Learned estimates of DFT results.

Crystal, Space group, Functional, Shear modulus [GPa]
C4H16Br2CuN4O8, P-1, ML-r²SCAN+rVV10, 8.3
AlGa7N8, Cm, ML-r²SCAN+rVV10, 115
Bi4 C2 Ca1 Sc7, Pm, ML-DFT (r2SCAN), 39.1
C6 Nb5 Sc1, C2/m, ML-DFT (r2SCAN), 210